Formula & Symmetry & System & Theory & Adsorption energy of N by RPBE [eV] \\
\hline
B$_{25}$Cu$_2$Fe$_3$Mn$_{20}$ & Pnma, #62 & (001) facet & ML-RPBE & -0.6 \\